Output of a DFT surrogate for materials that may not exist.

ML-DFT (r2SCAN) predicts that a neutral Sc vacancy in ScNi3In4 in P63/m (Sc-rich) has a change of net moment of 0.01 μB.
ML-DFT (r2SCAN) gives a neutral Rh vacancy in Rh2MnAg in Fm-3m (Rh-rich) a change of net moment of 0.17 μB.